- GdMoSi (P4/nmm): ML-r2SCAN magnitude of the spin polarisation P at the Fermi energy 23 %
- FeGeNaO₄ (Pnma): ML-r2SCAN Young's modulus of elasticity 144 GPa
- Lu12Ti3Co27B22 (P-4m2): ML-r2SCAN E(lowest non-FM order) − E(FM) -5 meV per magnetic atom
- Fm-3m NaCl(100) on P63mc ZnS(10-10): ML-r²SCAN+rVV10 interface dipole (ID) -1.3 eV